Machine-learning estimates, not calculations

| Compound | Symmetry | Case | Method | Migration barrier [eV] |
|---|---|---|---|---|
| MgO (magnesium oxide) | Fm$\bar{3}$m | Ti$_{\mathrm{i}}$ diffusion, rock-salt, net charge 0 | surrogate DFT-r2SCAN | 0.72 |
| Ge (germanium) | Fd$\bar{3}$m | Ga$_{\mathrm{i}}$ diffusion, diamond-cubic, triply positive | ML-predicted DFT-r2SCAN | 0.79 |
| Si$_3$N$_4$ (silicon nitride) | P6$_3$/m | Y$_{\mathrm{i}}$ diffusion, β-phase, triply positive | surrogate DFT-r2SCAN | 0.32 |
| Sc$_2$O$_3$ (scandium oxide) | Ia$\bar{3}$ | Fe$_{\mathrm{i}}$ diffusion, bixbyite, net charge 0 | ML-predicted DFT-r2SCAN | 0.92 |
| BN (boron nitride) | F$\bar{4}$3m | boron-vacancy-assisted migration of boron-site calcium, zinc-blende, net charge -4 | ML-estimated DFT-r2SCAN | 3.39 |
| TaC (tantalum carbide) | Fm$\bar{3}$m | carbon-vacancy-assisted migration of carbon-site lanthanum, rock-salt | estimated DFT-r2SCAN | 4.24 |
| YOF (yttrium oxyfluoride) | R$\bar{3}$m | Cr$_{\mathrm{i}}$ diffusion, rhombohedral, triply positive | ML-DFT-HSE06 | 1.98 |
| LiTaO$_3$ (lithium tantalate) | R3c | W$_{\mathrm{i}}$ diffusion, rhombohedral, net charge +4 | surrogate DFT-HSE06 | 2.15 |
| GaAs (gallium arsenide) | F$\bar{4}$3m | Si$_{\mathrm{i}}$ diffusion, zinc-blende, doubly negative | ML-DFT-HSE06 | 1 |
| SnO$_2$ (tin dioxide) | P4$_2$/mnm | tin-vacancy-assisted migration of tin-site carbon, rutile, net charge -4 | surrogate DFT-HSE06 | 2.55 |
| CdTe | F-43m | N migration by the interstitial mechanism, zinc-blende, charge -3 | surrogate DFT-r2SCAN | 1.36 |
| ZrN | Fm-3m | Ga migration by the vacancy mechanism, rock-salt, on Zr's site, paired with a vacancy of Zr | estimated DFT-r2SCAN | 3.64 |